Crystal, Symmetry, Case, Theory, Remark, ε(-1/0) − E_v [eV]
Na₃Ce₂NpS₆, "C2/m, monoclinic", V_Na, ML-r2SCAN with HSE06 band edges, further charges may be stable, 0.6
PaICl₆, "P1̄, triclinic", Se_Cl, ML-HSE06, further charges may be stable, 1.6
CuHgSeCl, "Pmma, orthorhombic", Cu_Hg, ML-r2SCAN+rVV10 with HSE06 band edges, further charges may be stable, 0.8
Mn₃O₃N₂, "Cm, monoclinic", Nᵢ, ML-r2SCAN with HSE06 band edges, further charges may be stable, 1.4
MgZnP₂Se₆, "P2₁, monoclinic", Zn_P, ML-r2SCAN with HSE06 band edges, further charges may be stable, 0.8
Hf₂Pd₂AlSb, "I4̄2d, tetragonal", P_Sb, ML-r2SCAN with HSE06 band edges, further charges may be stable, 0.9
Ca₂Ta₂O₇, "C2/m, monoclinic", F_O, ML-r2SCAN with HSE06 band edges, further charges may be stable, 5.5
MgSeO₄, "Pnma, orthorhombic", Li_Mg, ML-HSE06, further charges may be stable, 1.0
SrVO₂(SeO₃)F, "Pbca, orthorhombic", Si_V, ML-r2SCAN with HSE06 band edges, further charges may be stable, 2.2
Gd₂ZrO₅, "Cmcm, orthorhombic", Zrᵢ, ML-DD-RSH-CAM, further charges may be stable, 6.4
NiMo2O7, Pbcn, Mn on Ni's site, ML-HSE06, further charges may be stable, 3.7
NaCaRhH₆, "F4̄3m, cubic", V_Ca, ML-HSE06, further charges may be stable, 1.6
BaZn2Ge2O7, Cmcm, Li on Zn's site, ML-r2SCAN with HSE06 band edges, further charges may be stable, 1.4
MgF2, P42/mnm, interstitial Cu, ML-r2SCAN with HSE06 band edges, further charges may be stable, 8.3
AgMn2AlS4, I-42m, Fe on Al's site, ML-HSE06, further charges may be stable, 1.3
Ag₂CdSiSSe₃, "Cm, monoclinic", V_Si, ML-r2SCAN+rVV10 with HSE06 band edges, further charges may be stable, 0.9